The (001) surface of YAg2BiSe4 (space group P2/m) was studied in ML-r²SCAN+rVV10, where its surface energy σ equals 0.47 J m-2.